Within ML-DFT-r2SCAN, TmAgSe2 (P212121) is found to have a spacing of the two lowest CBs of 0.0 eV. NaGeH3 (Pnma, No. 62) was studied in ML-DFT-r2SCAN, where its spacing of the two lowest CBs equals 0.0 eV. Within ML-r²SCAN+rVV10, BaLaAlSe4 (barium lanthanum aluminum selenide) (P21/m, No. 11) is found to have a spacing of the two lowest CBs of 0.9 eV. NaLiSe2 (sodium lithium selenide) (Pnnm, No. 58) was studied in ML-DFT-r2SCAN, where its spacing of the two lowest CBs equals 0.1 eV. Na2Ba3Cl8 (sodium barium chloride) (C2/m, No. 12) was studied in ML-r²SCAN+rVV10, where its spacing of the two lowest CBs equals 0.5 eV. I6H5BrN2O2 (Pna21) was studied in ML-r²SCAN+rVV10, where its spacing of the two lowest CBs equals 0.0 eV. Rb3I2PaTe6 (C2/m, No. 12) was studied in ML-r²SCAN+rVV10, where its spacing of the two lowest CBs equals 0.0 eV. Within ML-r²SCAN+rVV10, RbBO2 (Cmcm) is found to have a spacing of the two lowest CBs of 1.5 eV.